Estimates for ideal, clean interfaces

[estimated r2SCAN+rVV10] Na(110) on MgAl2O4(001) (spinel structure) (remark: this method failed a lab check: a work of adhesion's change between two substrates): reversible work per unit area to separate the interface into two free surfaces = 0.41 J/m^2
[estimated r2SCAN+rVV10] film of AlAs(110) on KYS2(0001): work per unit area to separate the interface into two free surfaces = 0.22 J/m^2